Estimated by a model fitted to DFT

Within ML-predicted r²SCAN+rVV10, I4/mmm TiGa3(112) on Ibam Ti6Ge5(010) is found to have a work of separation of 2.71 J/m².
Within ML-predicted r²SCAN+rVV10, a film of ThRh₃(111) [Pm3̄m] on AuSn₄(001) [Ccce] is found to have a work of separation of 2.73 J/m².
Within ML-predicted r²SCAN+rVV10, a film of zinc hexafluorostannate (011̄2) [R3̄] on distrontium silicide (001) [Pnma] is found to have a work of separation of 2.33 J/m².
a film of nickel monoboride (111) [Cmcm] on gold(111) [Fm3̄m] was studied in ML-predicted r²SCAN+rVV10, where its work of separation equals 2.44 J/m².
Within ML-predicted r²SCAN+rVV10, Fm-3m Pb(100) on P63/mmc TiSe(10-10) is found to have a work of separation of 0.67 J/m².
a film of hafnium carbide (100) [Fm3̄m] on Y₃Ge₅(001) [Fdd2] was studied in ML-predicted r²SCAN+rVV10, where its work of separation equals 1.89 J/m².
Within ML-predicted r²SCAN+rVV10, a film of Ta₂AlC(0001) [P6₃/mmc] on lanthanum oxide (011̄1) [P3̄m1] (remark: this method failed a lab check: work of separation) is found to have a work of separation of 1.8 J/m².
a film of calcium dialuminate (100) [C2/c] on bismuth oxyiodide (001) [P4/nmm] was studied in ML-predicted r²SCAN+rVV10, where its work of separation equals 0.27 J/m².
Within ML-predicted r²SCAN+rVV10, a film of PdCoO₂(011̄2) [R3̄m] on TiAlN₂(001) [P4/mmm] [rock salt (100)] is found to have a work of separation of 3.19 J/m².
a film of MgCu₂(100) [Fd3̄m] on CaTi₂O₄(001) [Cmcm] was studied in ML-predicted r²SCAN+rVV10, where its work of separation equals 1.52 J/m².
F-43m ScPdSb(110) on I-42d CuGaSe2(110) was studied in ML-predicted r²SCAN+rVV10, where its work of separation equals 1.16 J/m².
F-43m GaP(110) on Fd-3m C(100) was studied in ML-predicted r²SCAN+rVV10, where its work of separation equals 3.61 J/m².
Within ML-predicted r²SCAN+rVV10, a film of Cu₂CdSnTe₄(101) [I4̄2m] on RbDyO₂(101̄4) [R3̄m] is found to have a work of separation of 0.57 J/m².
Within ML-predicted r²SCAN+rVV10, a film of arsenic(0001) [R3̄m] on titanium disilicide (010) [Cmcm] is found to have a work of separation of 1.66 J/m².
Cmcm Hf3AlN(010) on I41/amd Mo2N(001) was studied in ML-predicted r²SCAN+rVV10, where its work of separation equals 3.95 J/m².
a film of tungsten(110) [Im3̄m] on dinickel silicide (001) [Pnma] was studied in ML-predicted r²SCAN+rVV10, where its work of separation equals 4.87 J/m².
Within ML-predicted r²SCAN+rVV10, a film of Ca₄As₂O(001) [I4/mmm] on cuprous oxide (110) [Pn3̄m] is found to have a work of separation of 2 J/m².
a film of indium bismuthide (001) [P4/nmm] on zirconium tritelluride (001) [P2₁/m] was studied in ML-predicted r²SCAN+rVV10, where its work of separation equals 0.32 J/m².
P21/m TaSe3(10-2) on Fm-3m Pb(110) was studied in ML-predicted r²SCAN+rVV10, where its work of separation equals 0.7 J/m².
Within ML-predicted r²SCAN+rVV10, P-3m1 La2O2S(01-11) on Pnma CaSnO3(010) is found to have a work of separation of 1.44 J/m².
Within ML-predicted r²SCAN+rVV10, a film of CaMg₂Sb₂(0001) [P3̄m1] on magnesium iodide (0001) [P3̄m1] is found to have a work of separation of 0.19 J/m².
P63/mmc Os(0001) on P63/mmc AuSn(10-11) was studied in ML-predicted r²SCAN+rVV10, where its work of separation equals 3.01 J/m².
Within ML-predicted r²SCAN+rVV10, a film of silver(110) [Fm3̄m] on Co₂MnSn(100) [Fm3̄m] is found to have a work of separation of 2.82 J/m².
Within ML-predicted r²SCAN+rVV10, a film of cadmium tin phosphide (101) [I4̄2d] on barium zinc oxysulfide (110) [Cmcm] is found to have a work of separation of 0.99 J/m².